A fitted model's guesses for known or invented materials (not simulated directly).

Fe3AlSe6 [P-1], F on Se's site / ML-HSE06 (remark: further charges may be stable) / (−/0) CTL above the VBM: 1.06 eV
film of C2/c Ta₂O₅(100) on P4̄m2 CdZnTe₂(100) [zincblende (110)], lattice match 3 / ML-r2SCAN+rVV10 with HSE06 band edges / band offset VBM(film) − VBM(substrate): -3.44 eV
La₃AgIn [Cmcm, orthorhombic] / ML-r2SCAN / bare plasma frequency ωpl: 2.57 eV
Te₄P₈Se₉ (110) [Cmmm, orthorhombic] / ML-BEEF-vdW, on RPBE's structures / BEEF-vdW hydrogen adsorption energy E_ads: 0.33 eV
Ca₅ReO₆ [C2/m, monoclinic] / ML-r2SCAN+U and HSE06 / electronic contribution to the dielectric constant: 4.15
ZrTa₃Fe₄ (0001) [R3̄m, rhombohedral] / ML-r2SCAN / electron work function: 3.15 eV
Pm-3m BaSnO3(110) on Immm Rb2PtS2(001), fit 3 / ML-r2SCAN+rVV10 with HSE06 band edges / band offset VBM(film) − VBM(substrate): -2.61 eV
BaNiS₃ [P2₁, monoclinic] / ML-r2SCAN+rVV10 / predicted energy band gap: 0.52 eV
FeCo₂Al/ZnO(0001̄) / ML-r2SCAN / γ_int: 0.50 J m-2
CaNbCl6 [C2/m] / ML-HSE06 / predicted energy band gap: 1.75 eV
Li₃CuB₃O₇ [P1̄, triclinic] / ML-r2SCAN / shear modulus G: 32.7 GPa
ordered Zn₀.₄Cd₀.₆Te [Cmc2₁, orthorhombic] / ML-r2SCAN, quasi-harmonic to first order / αV/3 at 300 K (r2SCAN): 7.1 ×10⁻⁶ K⁻¹
amorphous ZrSiTaTiOx (Zr:Si:Ta:Ti = 53:16:16:15) / ML-r2SCAN+rVV10 (remark: a learned potential made the glass) / formation energy E_f: -3.38 eV per atom
P4₃2₁2 SiO₂(001) with a Pm3̄m RuAl(111) overlayer / ML-r2SCAN+rVV10 with HSE06 band edges (remark: this method failed a lab check) / electron Schottky barrier: 3.52 eV
La₄NbIr [F4̄3m, cubic] / ML-r2SCAN / ΔEf: -0.22 eV per atom
film of R3̄m Al₄C₃(0001) on F4̄3m GaAs(100) / ML-r2SCAN+rVV10 with HSE06 band edges / band offset VBM(film) − VBM(substrate): -0.91 eV